Calculated results with some random noise added

Compound & Symmetry & Case & Method & Result \\
\hline
HfO2 & Pca21 & complex of titanium substituting for hafnium and a hydrogen atom at an interstitial site & approximate HSE06 & ε(0/-2) referenced to the valence band edge 4.01 eV \\
cubic BN & - & Be on B's site next to Mg on B's site & approximate HSE06 & transition level above valence band (-1/-2) 2.12 eV \\
HfZrO4 & Pc & nearest-neighbor pair of a V_O vacancy and substitutional aluminum on the hafnium sublattice, an ordered alloy & approximate HSE06 & transition level above valence band (0/-1) 4.46 eV \\
Si-I & - & Ga on the Si sublattice next to substitutional S on the Si site & approximate HSE06 & position of the +1/0 level above the VBM 1 eV \\